Rough figures, taken from calculations and perturbed at random.

Using approximate hybrid DFT (HSE06), we find that the metastable trap depth E_c − E_t (+1/0) for a Na_Cu-Cl_O pair in cuprite Cu₂O is about 0.42 eV.
For reference, the approximate hybrid DFT (HSE06) metastable trap depth E_c − E_t (-1/-2) for Va_In in monoclinic Ga1 In1 O4 Zn1 (P2/m, monoclinic, an ordered alloy) is about 1.76 eV.
In this work, the metastable trap depth E_c − E_t (+2/+1) for a vacancy of O next to interstitial H in HfZrO4 (Pc, an ordered alloy) (remark: the atom fills the vacancy) at the approximate hybrid DFT (HSE06) level is 4.5 eV.
What does approximate hybrid DFT (HSE06) give for the metastable trap depth E_c − E_t (+2/+1) of N_O in wurtzite ZnO? about 1.81 eV.
Applied to P on N's site next to Sc on Ga's site in wurtzite GaN (P63mc), approximate hybrid DFT (HSE06) gives the metastable trap depth E_c − E_t (+4/+3) as 2.74 eV.
In the approximate hybrid DFT (HSE06) description of a Va_O-Si_Ga pair in beta-Ga₂O₃ (C2/m, monoclinic), the metastable trap depth E_c − E_t (+2/+1) is 2.20 eV.
In the case of a Cl_Te-Cl_Te pair in zinc-blende ZnTe, the metastable trap depth E_c − E_t (+2/+1) from approximate hybrid DFT (HSE06) is about 0.71 eV.
If you need the metastable trap depth E_c − E_t (-3/-4) for Ga on Hf's site next to Y on Zr's site in HfZrO4 (Pc, an ordered alloy) (remark: Ga_Hf–Y_Zr(-4) can rearrange into a lower defect; some electrons of Ga_Hf–Y_Zr(-4) may be the host's own; the host may rearrange around Ga_Hf–Y_Zr(-4)), approximate hybrid DFT (HSE06) gives about 0.4 eV.
The approximate hybrid DFT (HSE06) number for the metastable trap depth E_c − E_t (-1/-2) of La on Hf's site next to Y on Hf's site in monoclinic HfO2 (P21/c) is about 4.69 eV.
Q: What is the approximate hybrid DFT (HSE06) metastable trap depth E_c − E_t (+4/+3) for a Cuᵢ-S_O pair in monoclinic HfO₂ (P2₁/c, monoclinic) (remark: a level of S_O–Cu_i may be missing)? A: about 3.74 eV.
